Predictions of a model fitted to DFT for known or invented materials (not first-principles results):

When a BeRu/a-ZrO2 stack is calculated with ML-DFT (r2SCAN) (remark: a learned potential made the glass), the unrelaxed work of adhesion is 3.01 J m⁻².

We ran ML-r2SCAN with hybrid band edges on a-Sn0.9Sc0.1O1.95 on top of ML MoS2 (remark: a learned potential made the glass; this method failed a lab check) and found that its CBO (barrier for electrons) is -1.20 eV.

When Cs9KCd3Ge3Se16 in Pmm2 is calculated with ML-r2SCAN+rVV10, the estimated E_g is 1.62 eV.

When the junction between GaAsSb (Sb content 81.25%) and GaSb, (110) orientation, at the in-plane lattice constant of InP is calculated with ML-HSE06 + SOC (remark: this method failed a lab check), the VBO (GaAs0.1875Sb0.8125 − GaSb) is -0.17 eV.

We ran ML-DFT (r2SCAN) on an isolated Ti impurity in Ge in I41/amd and found that its impurity solution energy relative to its pure element is 0.13 eV.

When an isolated Ga impurity in Rh in Fm-3m is calculated with ML-DFT (r2SCAN), the impurity solution energy relative to its pure element is -1.23 eV.

We ran ML-r2SCAN with HSE06's shift on a-Ge3Se46Si51 (remark: a learned potential made the glass; this method failed a lab check) and found that its estimated Tauc gap is 1.96 eV.

When Cmcm YSi(010) on P-4m2 InGaSb2(001) [zincblende (100)] is calculated with ML-r2SCAN+rVV10 with HSE06 band edges (remark: this method failed a lab check), the n-type SBH is 0.02 eV.

We ran ML-DFT (r2SCAN) on the (001) surface of MgSnAsP in I212121 and found that its ionization energy is 5.37 eV.

We ran ML-r2SCAN+rVV10 with HSE06 band edges on hexagonal BeO(11-20) on tetragonal SrO2(001), coincidence cell 2 and found that its VBO (BeO − SrO2) is -1.84 eV.

When the Ca5Sm2Pd(10-1) surface in C2/m is calculated with ML-DFT (r2SCAN), the specific surface energy is 0.54 J m⁻².

When GaSnTaO6 in R-3m (T/K = 300) is calculated with ML-r2SCAN+rVV10, the lattice thermal conductivity without isotope scattering is 12.9 W/m·K.